formula; space group; theory; estimated lowest direct energy gap with spin–orbit effects [eV]
Ta2Ti4Zn3TePb5O24; Fdd2; ML-r²SCAN; 2.25
Y2O2IF; P4mm; ML-HSE06; 4.48